# Machine-learning estimates for materials that may not exist

[an ML model of a dielectric-dependent hybrid with spin–orbit coupling] AgTaO3/BiLuO3 heterostructure grown on PrLuO3(001) (remark: this method failed a lab check): CBM of the second layer relative to the first layer = 0.78 eV
[an ML model of a dielectric-dependent hybrid with spin–orbit coupling] LaGaO3/Sr0.5Ca0.5Hf0.25Ti0.75O3 on K0.5Ag0.5NbO3(001) (remark: this method failed a lab check): CBM of the second layer relative to the first layer = -1.75 eV
[an ML model of a dielectric-dependent hybrid with spin–orbit coupling] SrHfO3/SrHfxTi1−xO3 (x = 0.5) heterostructure grown on NdScO3(001) (remark: this method failed a lab check): CBM of the second layer relative to the first layer = -1.41 eV
[an ML model of a dielectric-dependent hybrid with spin–orbit coupling] β-(AlxGa1−x)2O3 (x = 0.75)/β-AlInxGa1−xO3 (x = 0.5) heterostructure grown on β-Al1.25Ga0.75O3(010) (remark: this method failed a lab check): CBM of the second layer relative to the first layer = -1.67 eV